To the reader: each result here is what a machine-learned model estimates the named functional would give, not a calculation or measurement. Some random noise has been added.

The relaxed interfacial work of separation that ML-estimated r2SCAN assigns to an interface holding N at 0.17 monolayer coverage between Au(111) and TiO2-ended cubic perovskite-type SrTiO3(001) (remark: not checked against measurements) is 0.5 J/m2.
In the case of the first-neighbour pair formed by S occupying one O site and the Ni-on-Zn substitution in ZnO (P63mc), the pair binding energy (energy of the isolated neutral defects minus that of the neutral pair) from ML-estimated HSE06 is 0.3 eV.
The dopant segregation energy obtained with ML-estimated r2SCAN for Re on SiGe(110) with a single Be atom replacing Si at the interface (remark: an idealized interface) is -1.2 eV.
Applied to substitutional Mn on the Ge site and interstitial Cu side by side in germanium, ML-estimated HSE06 gives the association energy (energy released on pairing, with all species neutral) as 1.43 eV.
